# Neural-network predictions for materials that may not exist (not calculations)

When the thorium bismuth telluride ThBiTe (Immm, #71) is calculated with ML-DFT-r2SCAN, the elastic constant (C13) is 49 GPa. We ran ML-DFT-r2SCAN on Ti2IrONi2Al2 (P1, #1) and found that its elastic constant (C13) is 142 GPa.